Compound; Space group; Theory; Remark; Result
CoAl(110) on ZnGa2O4(001) (spinel structure); -; ML-r²SCAN+rVV10 with HSE06 band edges; -; Schottky barrier to the conduction band 0.7 eV
crystalline Sn3W gate on zirconia; -; ML-DFT-r2SCAN; a learned potential made the glass; unrelaxed W_sep 0.7 J/m2
ZnLaSiSb; #164; ML-r²SCAN+rVV10; -; formation enthalpy -0.6 eV atom⁻¹
ZnLuKSe3; #16; ML-DFT-HSE06; -; predicted electronic band gap 2.9 eV
crystalline PtAlN2 on amorphous ZrO2; -; ML-DFT-r2SCAN; "a learned potential made the glass; this method failed a lab check"; metal gate effective work function 4.2 eV
Ga3Si; #123; ML-DFT-r2SCAN; -; predicted electronic band gap 0.0 eV
hexagonal cadmium sulfide (10-10) on top of SrGeTeO6(11-20), lattice match 2; -; ML-r²SCAN+rVV10 with HSE06 band edges; -; VBO (film − the substrate) 2.3 eV
(10-11)-oriented ScO2H surface; #160; ML-r²SCAN+rVV10; -; surface energy per unit area 1.0 J/m2
YPd2Al; Pmma; ML-DFT-r2SCAN; -; Drude plasma energy ħΩ_p 4.4 eV
Fe2RhSc; P-43n; ML-DFT-r2SCAN; -; G 50 GPa
TlLi2CdCl8; P2/m; ML-r²SCAN+rVV10; -; formation enthalpy -1.3 eV atom⁻¹
C4H10CoKF2O7; #13; ML-DFT-HSE06; -; predicted electronic band gap 5.6 eV
(001)-oriented Sc6Te2Se surface; #62; ML-r²SCAN+rVV10; -; surface energy per unit area 1.2 J/m2
R-3m SrCN2(01-12) on P4/nmm SrHBr(001); -; ML-r²SCAN+rVV10; this method failed a lab check; separation work 0.3 J/m2
Ni4Co4V7Ti; #156; ML-DFT-r2SCAN; -; predicted electronic band gap 0.0 eV
nickel(001) coating on magnesium titanate (0001) (ilmenite type); -; ML-r²SCAN+rVV10 with HSE06 band edges; -; Schottky barrier to the conduction band 1.7 eV